A fitted model's guesses (not first-principles results):

Nb7Cu3Pb4 in Immm by ML-r2SCAN+U => bulk modulus B 93 GPa
Sc$_6$P$_5$Se in C2/m, no. 12 by ML-r2SCAN+rVV10 => bulk modulus B 103 GPa
Mg5Ga8Pd3O23 in P41 by ML-r2SCAN meta-GGA => bulk modulus B 178 GPa
NiGaF7 in P21/c by ML-r2SCAN+rVV10 => bulk modulus B 45.1 GPa
Sn$_8$CuPb$_{27}$Te$_{36}$ in Pm, no. 6 by ML-r2SCAN+rVV10 => bulk modulus B 37.2 GPa
Ti$_4$Pd$_3$NiSr$_4$N$_4$ in Pm, no. 6 by ML-r2SCAN meta-GGA => bulk modulus B 91 GPa
Ag$_5$Fe in P2/m, no. 10 by ML-r2SCAN meta-GGA => bulk modulus B 109 GPa
AlBeZnAgTe$_4$ in I$\bar{4}$, no. 82 by ML-r2SCAN+rVV10 => bulk modulus B 54 GPa
ordered Y$_3$SbTe$_{1.5}$S$_{0.5}$ in C2/m, no. 12 by ML-r2SCAN+rVV10 => bulk modulus B 69 GPa
Na3Li2Sc2IrO7 in C2/m by ML-r2SCAN meta-GGA => bulk modulus B 111 GPa
GaPbF$_7$ in P2$_1$/c, no. 14 by ML-r2SCAN+rVV10 => bulk modulus B 54 GPa
SnPbGe$_2$Te$_4$ in Cm, no. 8 by ML-r2SCAN+rVV10 => bulk modulus B 33.8 GPa
GaGe$_8$As in R3m, no. 160 by ML-r2SCAN meta-GGA => bulk modulus B 72 GPa
La$_{12}$MgCo$_2$As$_7$Au$_{21}$ in I4mm, no. 107 by ML-r2SCAN meta-GGA => bulk modulus B 88 GPa
BiCd$_2$NaSe$_5$S$_2$ in P6$_3$/mmc, no. 194 by ML-r2SCAN meta-GGA => bulk modulus B 37.6 GPa
Na14LiKSi16O16N16 in P1 by ML-r2SCAN meta-GGA => bulk modulus B 110 GPa